Task: estimate the ML-r2SCAN+rVV10 with HSE06 band edges result for a film of Pm-3m SrMg(110) on Pm-3m CsHgF<sub>3</sub>(100) (remark: this method failed a lab check).
Answer: electron barrier -0.37 eV